Values estimated by a neural network for materials that may not exist (not first-principles results).

crystal	space group	case	functional	remark	result
monolayer WSSe (Se side down) on Rh(100)	-	-	ML-r2SCAN+rVV10	-	unrelaxed work of separation 1.38 J/m²
ZnSe	P42/mnm, No. 136	(100) facet	ML-r2SCAN	-	ionization potential 6.10 eV
Fm-3m CaS(100) on F-43m InAs(100)	-	-	ML-r2SCAN+rVV10 with HSE06 band edges	-	valence offset (film less substrate) -1.82 eV
C2/m MgMoO4(110) on F-43m AlP(110)	-	-	ML-r2SCAN+rVV10 with HSE06 band edges	-	valence offset (film less substrate) -3.02 eV
TiMnLa	P42/mmc, No. 131	(101) facet	ML-PBEsol	-	surface energy 1.22 J/m2
InP–AlAsSb (Sb fraction 0.8125) heterointerface (substrate: In0.25Al0.75As(001))	-	-	ML-HSE06 with spin–orbit coupling	this method failed a lab check	electron barrier from the first layer into the second 0.43 eV
Pt6SnBi	Cmcm	-	ML-r2SCAN	-	plasma frequency 3.35 eV
ZnAgPt20Au2	Immm	-	ML-r2SCAN	-	plasma frequency 5.02 eV